These calculated values have been blurred a little, so none is exact

Sc2O3, -3 state of vacancy-assisted Fe on Sc sites (with V_Sc), bixbyite, unpaired electrons: 5; approximate HSE06; migration enthalpy (in all three dimensions) 2.38 eV
Y2O3 (space group Ia-3), Zn in interstitial configuration, q = 0, bixbyite; approximate r2SCAN (remark: In r2SCAN a form with the displaced host atom further from the guest, or the host further rearranged, lies up to 0.4 eV below the lowest compact form); migration enthalpy (in all three dimensions) 0.37 eV
Si3N4, interstitial Li atom in the +1 charge state, β-phase; approximate HSE06; rate-limiting migration barrier (along [0 0 1]) 0.04 eV
YF3 (space group Pnma), Ag migration by the interstitial mechanism, orthorhombic, charge +1; approximate r2SCAN; migration enthalpy (along [0 1 0]) 0.97 eV
TiO2, Cl_int [-1], rutile; approximate r2SCAN (remark: r2SCAN's barrier changed by +0.42 eV from the smaller supercell to the larger, so it may not be converged in the cell's size; In r2SCAN another form that isn't compact lies up to 0.5 eV below the one that the barrier counts from); migration barrier (in all three dimensions) 1.1 eV
YOF (space group R-3m), Zn_int carrying total charge +2, rhombohedral; approximate HSE06; migration barrier (within the (0 0 1) plane) 2.74 eV
zinc-blende AlAs, +1 state of P(As) diffusing via V(As); approximate HSE06 (remark: The lowest form's or the saddle's largest moves, in the smaller cell and then in HSE06, add up to over 0.8 Å, so HSE06's value is less sure); activation energy for migration (in all three dimensions) 2.92 eV